Within ML-r2SCAN, the (011) surface of SrMgGa2O5 (space group P2_1/c, no. 14) is found to have an ionization energy of 5.53 eV.
Within ML-r²SCAN+rVV10, the (100) surface of La6ScW2O13Cl5 (space group P-1, no. 2) is found to have an ionization energy of 4.21 eV.
The (110) surface of Ag4Hf3S8 (space group P213) was studied in ML-r2SCAN, where its ionization energy equals 6.01 eV.
Within ML-r2SCAN, the (120) surface of BaHg8Cd7O16 (space group C2/m, no. 12) is found to have an ionization energy of 5.05 eV.
The (100) surface of Sm3SiS6Br (space group P2_1, no. 4) was studied in ML-r2SCAN (remark: 4f levels left out), where its ionization energy equals 5.98 eV.
The (001) surface of MgGe2O5 (space group Pbcn, no. 60) was studied in ML-r2SCAN, where its ionization energy equals 7.24 eV.
The (010) surface of AgIn2AsSe2 (space group Cc, no. 9) was studied in ML-r²SCAN+rVV10, where its ionization energy equals 5.45 eV.
Within ML-r²SCAN+rVV10, the (01-12) surface of NaInO2 (sodium indate) (space group R-3m, no. 166) is found to have an ionization energy of 5.35 eV.
The (11-2) surface of TlMg2SbO6 (space group P-1, no. 2) was studied in ML-r²SCAN+rVV10, where its ionization energy equals 6.73 eV.
The (10-1) surface of Be7MoWN8 (space group P-1, no. 2) was studied in ML-r2SCAN, where its ionization energy equals 3.59 eV.
Within ML-r²SCAN+rVV10, the (103) surface of FeIn2Se4 (iron indium selenide) (space group I-4, no. 82) is found to have an ionization energy of 5.22 eV.
Within ML-r2SCAN, the (10-10) surface of Ga6Ta4O19 (space group P-31m, no. 162) is found to have an ionization energy of 7.41 eV.
Within ML-r²SCAN+rVV10, the (100) surface of Zr2Ti3GaBi5Pt6 (space group Cmc2_1, no. 36) is found to have an ionization energy of 4.28 eV.
The (100) surface of CsLi3Ge4 (space group P-43m, no. 215) was studied in ML-r2SCAN, where its ionization energy equals 2.77 eV.
Within ML-r²SCAN+U+rVV10, the (110) surface of RbBa2BiO (space group P4/mmm, no. 123) is found to have an ionization energy of 1.74 eV.
Within ML-r2SCAN, the (11-1) surface of Li2(BF4)F (space group C2/c, no. 15) is found to have an ionization energy of 9.14 eV.